Properties predicted by machine learning for materials that may not exist

Calculations on the V5Si3/InAlP2(001) interface with ML-r2SCAN with HSE06 band edges (remark: this method failed a lab check) yield an electron barrier of 1.05 eV.